These calculated values have been blurred a little, so none is exact

crystal, space group, case, method, remark, result
polar orthorhombic HfO2, -, nearest-neighbour pair of the Sr-on-Hf substitution and the Si-on-Hf substitution, approximate HSE06, some electrons of Si_Hf–Sr_Hf(-4) may be the host's own, binding energy (positive if they attract) (Fermi level at the conduction band's bottom) 0.15 eV
InGaAs2, -, "Au atom at an interstitial site with charge +1, ordered zinc-blende", approximate r2SCAN, -, migration enthalpy (within the (0 0 1) plane) 0.23 eV
zinc-blende GaAs, -, "nearest-neighbor pair of an extra, interstitial Li atom and a Be_Ga substitution", approximate HSE06, -, complex binding energy with E_F at the valence band's top 0.47 eV
bulk 2H-MoS2, -, Cl substituting for S next to Se on the S site, approximate HSE06, Cl_S–Se_S(0) has its parts in two layers, binding energy (positive if they attract) (between neutral defects) 0.09 eV
β-Ga2O3, -, S_O-Sn_Ga complex, approximate HSE06, -, transition level above valence band (+3/+1) 1.22 eV
bixbyite In2O3, -, N on the O site beside a F_O substitution, approximate HSE06, -, binding energy (positive if they attract) (F_O(+1) + N_O(+1) → F_O–N_O(+2)) -0.19 eV
rutile SnO2, -, In_Sn substitution beside a F atom occupying an O site, approximate HSE06, -, neutral complex dissociation energy 2.8 eV
ZnSe, -, "Ca in interstitial configuration in the +2 charge state, zinc-blende", approximate r2SCAN, -, migration barrier (in all three dimensions) 1.51 eV
sphalerite ZnTe, -, N_Te-V_Te pair, approximate HSE06, N_Te–v_Te can rearrange into a lower defect; v_Te can rearrange into a lower defect, binding energy at E_F = the valence band's top 0.43 eV
2H-AlN, -, Sc on Al's site next to a vacancy of Al, approximate HSE06, Sc_Al–v_Al can rearrange into a lower defect, ε(0/-1) above the valence band maximum 1.77 eV
hexagonal La2O3, -, complex of O at an interstitial site and the O_i defect at nearest-neighbour separation, approximate HSE06, -, "binding energy, neutral complex from neutral partners -0.27 eV"
zincite (ZnO), -, first-neighbour pair formed by Ga occupying one Zn site and a single In atom replacing Zn, approximate HSE06, -, binding energy (positive if they attract) (Ga_Zn(+1) + In_Zn(+1) → Ga_Zn–In_Zn(+2)) -0.4 eV
C, Fd-3m, phosphorus replacing a carbon atom next to substitutional phosphorus on the carbon sublattice, approximate HSE06, P_C–P_C(-1) has rearranged away from the named sites; the host may rearrange around P_C–P_C(-1); P_C–P_C(-2) has rearranged away from the named sites; the host may rearrange around P_C–P_C(-2), -1/-2 charge-state transition energy above the VBM 5.1 eV
zinc-blende SiGe, -, "P on Ge's site next to P on Ge's site, an ordered alloy", approximate HSE06, P_Ge–P_Ge can rearrange into a lower defect, position of the +2/+1 level above the VBM 0.57 eV
zinc-blende GaP, -, H interstitial and the N_P substitutional defect side by side, approximate HSE06, -, charge-neutral pair binding energy 1.81 eV
β-Si3N4, -, P on Si's site next to a vacancy of Si, approximate HSE06, the host may rearrange around P_Si–v_Si(-2); P_Si–v_Si can rearrange into a lower defect, (-2/-3) level measured from the valence band maximum 2.71 eV